Surrogate-model predictions for possibly hypothetical materials (not calculations)

Calculations on H19C4SN7O11 (P3) with ML-r2SCAN+rVV10 yield an effective mass of a hole (m*$_h$) of 16.5 m_0.
Calculations on the calcium cobalt rhodium sulfide CaCoRhS$_2$ (No. 119) with ML-DFT (r2SCAN) yield a K$_0$ of 85 GPa.
With ML-hybrid DFT (HSE06), we obtain for Sn$_2$GeSe$_3$ (No. 71) an estimated bandgap of 0.07 eV.
With ML-r2SCAN+rVV10, we obtain for the (101) surface of C2Al2S5 (Pnma) an ionization potential of 5.94 eV.
Calculations on ZnO(11$\bar{2}$0) on top of ZnTe(100), coincidence cell 2 with ML-r2SCAN+rVV10 with HSE06 band edges yield a valence band discontinuity ΔE$_v$ (positive if higher in ZnO) of -1.78 eV.
Calculations on the Ge–InP heterointerface (substrate: GaAs(001)) with ML-HSE06 + SOC (remark: this method failed a lab check) yield a valence band discontinuity ΔE$_v$ (positive if higher in Ge) of 0.80 eV.
Calculations on amorphous Sb$_{24}$Te$_{18}$Se$_{58}$ with ML-r2SCAN+rVV10 (remark: a learned potential made the glass) yield a Young's modulus of 18.8 GPa.
With ML-DFT (r2SCAN), we obtain for Ba$_4$NF$_5$ (No. 71) (remark: without LO-TO splitting) an ω$_{max}$(Γ) of 373 cm^-1.
Calculations on amorphous 53B$_2$O$_3$–29Al$_2$O$_3$–18Y$_2$O$_3$ (mol%) with ML-r2SCAN+rVV10 (remark: a learned potential made the glass) yield a Young's modulus of 82 GPa.
Calculations on the (101) surface plane of YNiAl$_6$ intermetallic (No. 123) with ML-DFT (r2SCAN) yield a surface energy per unit area of 1.34 J m-2.
With ML-hybrid DFT (HSE06), we obtain for F vacancy in Sr2PoF2 (I4/mmm) (remark: further charges may be stable) a (0/−) thermodynamic transition level above the valence band edge of 2.43 eV.
With ML-r2SCAN+U+rVV10, we obtain for ABW-type CsCoPO$_4$ (No. 14) an estimated bandgap of 3.76 eV.